Surrogate-model predictions

crystal & theory & remark & work of separation [J/m2] \\
\hline
Pnma PdSi(011) on P4/mmm FeNi(101) & ML-estimated r²SCAN+rVV10 & - & 3.26 \\
Pnma SrH₂(001)/Fm3̄m SnTe(100) stack & ML-estimated r²SCAN+rVV10 & - & 0.51 \\
Fm-3m Pt(100) on Fm-3m KH(110) & ML-estimated r²SCAN+rVV10 & this method failed a lab check: work of separation & 2 \\
P6₃/mmc K₃As(0001)/Imma MgB₇(001) stack & ML-estimated r²SCAN+rVV10 & - & 1.2 \\
P4/mmm TaRu(111)/P6/mmm LaGa₂(101̄1) stack & ML-estimated r²SCAN+rVV10 & - & 3.32 \\
P3̄m1 Sc₂C(0001)/Cmcm YGe(010) stack & ML-estimated r²SCAN+rVV10 & - & 2.64 \\
Fm3̄m Pt(111)/P3̄m1 Tm₂O₂S(0001) stack & ML-estimated r²SCAN+rVV10 & this method failed a lab check: work of separation & 1.5 \\
I4/mcm Mo₅Ge₃(101)/P6₃/mmc Ho(0001) stack & ML-estimated r²SCAN+rVV10 & - & 3.54 \\